Output of a DFT surrogate for materials that may not exist:

According to ML-r2SCAN, Yb₄Mg₂Co₆Ir₃ (Immm) has an ωp of 2.35 eV.

According to ML-HSE06 with spin–orbit coupling, Ge/AlAs0.125P0.875 on GaAs(001) (remark: this method failed a lab check) has a hole barrier from the first layer into the second layer of 1.49 eV.

At the ML-r2SCAN level, Cr2ZnC (C2) shows an estimated electronic band gap of 0.00 eV.

At the ML-r²SCAN with HSE06's shift level, amorphous Ti67Mg33 oxynitride with 54% N (remark: a learned potential made the glass; this method failed a lab check) shows an estimated E_Tauc of 3.02 eV.

At the ML-r2SCAN level, Mg₂IrO₄ (C222₁) shows an effective mass (holes) of 3.6 m0.

According to ML-r²SCAN+rVV10, SnO₂ (100) with an YP (100) overlayer (remark: this method failed a lab check) has an interfacial work of separation of 1.09 J m-2.

According to ML-HSE06, non-crystalline 61.2Al₂O₃·27.6SiO₂·11.2Y₂O₃ (remark: a learned potential made the glass) has an estimated electronic band gap taking tail states into account of 5.42 eV.

According to ML-r2SCAN, HfAlCN (P3m1) has an effective mass (holes) of 0.64 m0.

At the ML-r²SCAN+rVV10 level, non-crystalline 65.4TiO₂·23.5Lu₂O₃·11.1ZrO₂ (remark: a learned potential made the glass) shows a tensile modulus of 123 GPa.

At the ML-RPBE level, the (0001) facet of Be₅Si₃ (P6₃/mcm) shows an Ead of N using RPBE of -0.59 eV.

According to ML-r2SCAN, Ra₃Te₄O₁₁ (P1̄) has a shear modulus of 16.5 GPa.

According to ML-r²SCAN on a learned potential's paths, Co migration by the vacancy mechanism in Co2SiO4 (Pnma) (charge: 2, path: the easiest) has a migration energy ΔEm of 0.71 eV.

At the ML-r²SCAN with HSE06 band edges level, Ge (110) covered by NbNi₃ (remark: this method failed a lab check) shows an Ec − EF at the interface of 0.51 eV.

According to ML-r2SCAN, BePt2S3 (I-4m2) has a shear modulus of 40.1 GPa.

According to ML-HSE06, a Be-for-B substitution (Be_{B}) in BPO₄ (boron phosphate) (I4̄) (remark: further charges may be stable) has a transition level ε(0/-) measured from the VBM of 1.34 eV.

At the ML-r2SCAN level, a neutral vacancy on the Ta sublattice (V_{Ta}) in Ta₅Si₃B (P6₃/mcm) (Ta-rich regime) shows an E_f of 1.73 eV.

At the ML model of a dielectric-dependent hybrid with spin–orbit coupling level, the β-Ga₀.₅Al₁.₅O₃/β-Al₀.₂₅In₀.₂₅Ga₁.₅O₃ heterojunction on a (001) β-Al₁.₂₅Ga₀.₇₅O₃ substrate (remark: this method failed a lab check) shows an electron barrier from the first layer into the second layer of -1.46 eV.

According to ML-r2SCAN, IrGeSe (P21/c) (at 300 K) has a monoisotopic lattice thermal conductivity of 21.2 W/(m K).

At the ML-r2SCAN level, the (111) facet of YNi₄Au (F4̄3m) shows an E_surf of 1.81 J m-2.

According to ML-r²SCAN+rVV10 with HSE06 band edges, Immm Na2PtO2(001) on Fm-3m SrF2(110) has a hole barrier from the film into the substrate of 5.22 eV.

At the ML-r2SCAN level, a-HfO₂ covered by SrGa (remark: a learned potential made the glass) shows an unrelaxed interfacial separation energy per unit area of 2.36 J m-2.

At the ML-r²SCAN+rVV10 level, Mg5(CCl3)4(ClH)2·4H2O (P21/c) shows an estimated electronic band gap of 4.91 eV.

At the ML model of a dielectric-dependent hybrid with spin–orbit coupling level, the Y₀.₅Bi₀.₅ScO₃/Ag₀.₅K₀.₅SbO₃ heterojunction on a (001) SrTiO₃ substrate (remark: this method failed a lab check) shows an electron barrier from the first layer into the second layer of -3.40 eV.

According to ML-HSEsol, GdTaO4 (Pbca) has a ΔEf of -3.41 eV/atom.

At the ML-r²SCAN+rVV10 level, Pt₂Ga₂Te₅ (P3̄m1) shows a ΔEf of -0.36 eV/atom.

At the ML-r²SCAN+rVV10 level, non-crystalline In₅₉Sb₁₃Se₂₈ (remark: a learned potential made the glass) shows a mass density of 6.15 g/cm^3.

At the ML-DD-RSH-CAM level, a Cu-for-Zn substitution (Cu_{Zn}) in Ba₂ZnSb₂ (Ibam) (remark: further charges may be stable) shows a transition level ε(0/-) measured from the VBM of 0.10 eV.

At the ML-r²SCAN+rVV10 level, Nb₃TeF₇ (R3m) shows a shear modulus of 22.4 GPa.

At the ML-r2SCAN level, LaCuSiPt (C2/m) shows an estimated electronic band gap of 0.00 eV.

At the ML-r2SCAN level, ZnO (0001̄) covered by Pb shows an energy per unit interface area of 0.80 J m-2.

According to ML-r2SCAN, Y₂BiScO₆ (R3̄) has a total (electronic + ionic) dielectric constant of 33.7.

At the ML-r²SCAN+U on a learned potential's paths level, migration of the O vacancy in Li₄Ni₃Ti₃Sb₂O₁₆ (C2) (ion charge: -2, path: the easiest) shows a migration energy ΔEm of 1.01 eV.